Task: estimate the ML-r2SCAN result for the (110) face of HfSbTe (P4/nmm, No. 129).
Answer: work function 4.26 eV

Task: estimate the ML-r2SCAN result for the (101) surface of Ni4FeS4 (I-42m).
Answer: work function 5.18 eV

Task: estimate the ML-r2SCAN result for the (101) face of copper hafnium telluride (Cu3HfTe4) (P21/m, No. 11).
Answer: work function 5.04 eV

Q: What does ML-r2SCAN+rVV10 give for the (0001) surface of BaBi3Te6 (R-3m)?
A: The work function is 5.80 eV.